formula & symmetry & theory & mean electron effective mass [m_e] \\
\hline
Ca3Sb2 (tricalcium diantimonide) & Pnma & ML-r2SCAN+rVV10 & 0.7 \\
C19H15N3 & P-1 & ML-r2SCAN+rVV10 & 6 \\
Br4HfI2K2 & C2/m & ML-r2SCAN+rVV10 & 1.8 \\
Hg2MgNa4P2Se10Zn & Cm & ML-r2SCAN+rVV10 & 0.4 \\
AuF6P & Fm-3m & ML-r²SCAN & 0.6 \\
Cs2KNa2ReS6 & C2/m & ML-r²SCAN & 1.6 \\
Li2ZnI4 & R3m & ML-r2SCAN+rVV10 & 0.4 \\
Ba2Ca2P2Se & I4/mmm & ML-r2SCAN+rVV10 & 0.4 \\
BBrHo4O7 & P21 & ML-r²SCAN & 1.9 \\
AlF2Li2N & P4/nmm & ML-r²SCAN & 0.5 \\
BaO4Tl2 & Pnma & ML-r²SCAN & 0.23 \\
CoKO3Sr & P21/m & ML-r²SCAN & 17 \\